Output of a DFT surrogate (not simulated directly)

With ML-r²SCAN, we obtain for BiAsO4 (bismuth arsenate) in C2/c (temperature: 300) a Tr(κL)/3 of the isotopically pure material at 300 K (BTE, r2SCAN functional) of 3.17 W m-1 K-1.
With ML-r²SCAN, we obtain for AlMg2LiS4 in P2_1/c a Tr(κL)/3 of the isotopically pure material at 300 K (BTE, r2SCAN functional) of 7.8 W m-1 K-1.
Calculations on SnZnNaSb in P2_12_12_1 (temperature: 300) with ML-r²SCAN yield a Tr(κL)/3 of the isotopically pure material at 300 K (BTE, r2SCAN functional) of 1.20 W m-1 K-1.
With ML-r²SCAN, we obtain for Mn6Cd4O12Te in I-43m a Tr(κL)/3 of the isotopically pure material at 300 K (BTE, r2SCAN functional) of 4.5 W m-1 K-1.